Approximate values from a learned model for materials that may not exist (not simulated directly):

crystal, space group, method, in-plane (ab) hole effective mass [m0]
RuPO4, I-4, ML-r²SCAN, 5.9
La2Al9At6Rh3, P4_2/mnm, ML-r²SCAN, 1.08
Cu14BaO8, P3_121, ML-r2SCAN+U, 6.8
KAlTe2, I-42d, ML-r2SCAN+rVV10, 0.89
AgThH6, R-3m, ML-r²SCAN, 0.48
SnS2O8, R3, ML-r²SCAN, 21.1
AlBaGeH, P3m1, ML-r²SCAN, 0.39
AsH4PdBr3, P-4m2, ML-r²SCAN, 0.53
SrBaAsBr, R3m, ML-r2SCAN+rVV10, 3.11
MgCsP, P4/nmm, ML-r²SCAN, 0.59
Cu5Mn5Li2Br12, P3m1, ML-r2SCAN+rVV10, 2.73
ZrTlRbBr6, P-31c, ML-r2SCAN+rVV10, 5.5